Estimates, from a fitted model

For each compound: ML-estimated volume per atom [Å³]; ML-estimated thermal conductivity κ [W/(m K)]; ML-estimated polycrystalline bulk modulus [GPa]; ML-estimated melting temperature [kelvins]
K<sub>2</sub>Sb = 39.4, 0.97, 15.8, 973
LiHoGe = 19.82, 2.88, 66, 1679
Cs<sub>2</sub>CoC<sub>5</sub>N<sub>6</sub>O (No. 14) = 19.95, 1.72, 23.7, 666
Ga2Co2O5 = 10.55, 7.0, 179, 1874
ZrH5C5Ni3 = 8.53, 11.7, 83, 964
Na2Cr3O10 = 14.25, 2.96, 26.7, 688
YLi = 27.2, 33.4, 29.7, 959
CaZr<sub>2</sub>(SN)<sub>2</sub> = 16.80, 4.62, 112, 2052
RbSc<sub>0.06</sub>In<sub>0.94</sub> (No. 142) = 41.8, 0.69, 14.9, 762
Br<sub>2</sub>H<sub>10</sub>InLa<sub>12</sub>N<sub>4</sub> = 19.46, 3.61, 63, 1421
Rb<sub>2</sub>GeCl<sub>6</sub> = 27.2, 0.91, 13.2, 734
PbC2P3B4S2 = 15.28, 9.0, 55, 1273
TlBaF<sub>3</sub> = 20.8, 1.03, 34.3, 952
PrV<sub>6</sub>H<sub>4</sub>Br<sub>2</sub>O<sub>7</sub> (No. 15) = 12.53, 2.98, 69, 1529
Cu1.9Co0.02O0.9N0.18 = 13.05, 2.33, 101, 1234
BaTlCrO<sub>4</sub> = 17.07, 1.67, 55, 1507
Rh<sub>2</sub>Se = 15.49, 7.9, 175, 1426
Ba<sub>3</sub>TlS<sub>4</sub>Cl = 29.4, 0.73, 36.2, 1372
Te<sub>4</sub>PClF<sub>10</sub> = 19.39, 0.78, 17.1, 477
RbGdCdSe<sub>3</sub> (No. 63) = 30.0, 1.00, 28.0, 1400
CsTmSCl2O3 = 23.8, 1.06, 20.7, 970
Ag3PSe3 = 22.8, 0.313, 30.0, 784
RbNb2AsSe10 = 27.0, 0.78, 20.7, 952
NaCeSn = 30.2, 1.47, 38.4, 1273
CsPbBr<sub>2.58</sub>Cl<sub>0.42</sub> = 38.3, 0.273, 15.9, 802
K<sub>4</sub>ZnMo<sub>3</sub>O<sub>12</sub> = 17.08, 1.61, 30.5, 1081
K<sub>2</sub>Mn<sub>3</sub>Cr<sub>4</sub>H<sub>4</sub>O<sub>12</sub> = 10.50, 2.62, 106, 1443
Ba<sub>3</sub>Hf<sub>2</sub>TiO<sub>9</sub> = 13.93, 4.19, 157, 2591
KCaSi<sub>2</sub>BiO<sub>7</sub> = 14.39, 1.41, 66, 1406
BaOsPtH<sub>4</sub> = 12.62, 2.94, 58, 1002
NaV<sub>2</sub>H<sub>12</sub>C<sub>3</sub>NO<sub>8</sub> = 8.97, 1.63, 27.6, 605
RbBa<sub>6</sub>Li<sub>2</sub>BrO<sub>10</sub> = 18.17, 0.85, 63, 1483